# Approximate values from a learned model (not first-principles results)

monoclinic F<sub>2</sub>O<sub>3</sub>TeTi in P2<sub>1</sub>/m, No. 11, vacant fluorine site (Va<sub>F</sub>), under the most favorable growth conditions for the defect / ML-r2SCAN+rVV10 with HSE06 band edges (remark: further charges may be stable) / E<sub>form</sub> (E<sub>F</sub> at midgap) 0.26 eV
orthorhombic MgO<sub>4</sub>Sc<sub>2</sub> in Cmcm, No. 63, vacant oxygen site (Va<sub>O</sub>), under the most favorable growth conditions for the defect / ML-r2SCAN with HSE06 band edges (remark: further charges may be stable) / E<sub>form</sub> (E<sub>F</sub> at midgap) -1.93 eV
SrHfO3 in I4/mcm, interstitial Br / an ML model of the study of a defect (r2SCAN, against HSE06's band edges) (remark: further charges may be stable) / defect formation energy (DFE) with E<sub>F</sub> at the center of the band gap, under defect-favoring growth conditions 5.40 eV
monoclinic barium pentatitanate (BaTi<sub>5</sub>O<sub>11</sub>) in P2<sub>1</sub>/c, No. 14, substitutional nitrogen on the oxygen site (N<sub>O</sub>), under the most favorable growth conditions for the defect / ML-r2SCAN with HSE06 band edges (remark: further charges may be stable) / E<sub>form</sub> (E<sub>F</sub> at midgap) 2.13 eV
hexagonal OSnSr<sub>3</sub> in P6<sub>3</sub>/mmc, No. 194, interstitial nitrogen (N<sub>i</sub>) / an ML model of the study of a defect (r2SCAN, against HSE06's band edges) (remark: further charges may be stable) / defect formation energy (DFE) with E<sub>F</sub> at the center of the band gap, under defect-favoring growth conditions 0.98 eV
cubic AlAs<sub>4</sub>Ga<sub>3</sub> in P-43m, No. 215, substitutional phosphorus on the arsenic site (P<sub>As</sub>), under the most favorable growth conditions for the defect / ML-r2SCAN with HSE06 band edges (remark: further charges may be stable) / E<sub>form</sub> (E<sub>F</sub> at midgap) 0.11 eV
rhombohedral barium orthovanadate (Ba<sub>3</sub>V<sub>2</sub>O<sub>8</sub>) in R-3m, No. 166, substitutional germanium on the vanadium site (Ge<sub>V</sub>), under the most favorable growth conditions for the defect / ML-r2SCAN with HSE06 band edges (remark: further charges may be stable) / E<sub>form</sub> (E<sub>F</sub> at midgap) 0.08 eV
orthorhombic SbScTe<sub>3</sub> in Pnma, No. 62, substitutional cerium on the scandium site (Ce<sub>Sc</sub>), under the most favorable growth conditions for the defect / ML-r2SCAN+rVV10 with HSE06 band edges (remark: further charges may be stable) / E<sub>form</sub> (E<sub>F</sub> at midgap) 0.80 eV
spinel magnesium scandium sulfide, interstitial hydrogen (H<sub>i</sub>), under the most favorable growth conditions for the defect / ML-r2SCAN with HSE06 band edges (remark: further charges may be stable) / E<sub>form</sub> (E<sub>F</sub> at midgap) 1.33 eV
stannite CuGaS<sub>4</sub>Zn<sub>2</sub>, substitutional carbon on the sulfur site (C<sub>S</sub>), under the most favorable growth conditions for the defect / ML-r2SCAN with HSE06 band edges (remark: further charges may be stable) / E<sub>form</sub> (E<sub>F</sub> at midgap) 3.48 eV
monoclinic nickel pyrovanadate (Ni<sub>2</sub>V<sub>2</sub>O<sub>7</sub>) in P2<sub>1</sub>/c, No. 14, native nickel interstitial (Ni<sub>i</sub>), under the most favorable growth conditions for the defect / ML-r2SCAN with HSE06 band edges (remark: further charges may be stable) / E<sub>form</sub> (E<sub>F</sub> at midgap) 0.80 eV
cubic MgS<sub>4</sub>Zn<sub>3</sub> in P-43m, No. 215, native sulfur interstitial (S<sub>i</sub>), under the most favorable growth conditions for the defect / ML-r2SCAN with HSE06 band edges (remark: further charges may be stable) / E<sub>form</sub> (E<sub>F</sub> at midgap) 1.90 eV
orthorhombic AlP<sub>3</sub>Si in Pnma, No. 62, interstitial hydrogen (H<sub>i</sub>), under the most favorable growth conditions for the defect / ML-r2SCAN with HSE06 band edges (remark: further charges may be stable) / E<sub>form</sub> (E<sub>F</sub> at midgap) 1.42 eV
monoclinic HgSe<sub>2</sub>Zn in Cm, No. 8, substitutional vanadium on the zinc site, under the most favorable growth conditions for the defect / ML-r2SCAN+rVV10 with HSE06 band edges (remark: further charges may be stable) / E<sub>form</sub> (E<sub>F</sub> at midgap) 0.69 eV
cubic AlGa<sub>3</sub>P<sub>4</sub> in P-43m, No. 215, substitutional magnesium on the aluminum site (Mg<sub>Al</sub>) / an ML model of the study of a defect (r2SCAN, against HSE06's band edges) (remark: further charges may be stable) / defect formation energy (DFE) with E<sub>F</sub> at the center of the band gap, under defect-favoring growth conditions 0.53 eV
orthorhombic GaMg<sub>2</sub>N<sub>4</sub>P in Pmn2<sub>1</sub>, No. 31, substitutional lithium on the magnesium site (Li<sub>Mg</sub>), under the most favorable growth conditions for the defect / ML-r2SCAN with HSE06 band edges (remark: further charges may be stable) / E<sub>form</sub> (E<sub>F</sub> at midgap) 0.73 eV